A fitted model's guesses for known or invented materials:

Calculations on Ba2SnVO6 in I4/mmm with ML-r2SCAN+U yield an effective mass of holes of 8 m0.

With ML-r2SCAN with HSE06 band edges, we obtain for hydrogen at an interstitial site in B1 Ga2 N3 in Imm2 (at the defect's most favorable μ limit) (remark: further charges may be stable) a formation energy (E_F = E_g/2) of 1.4 eV.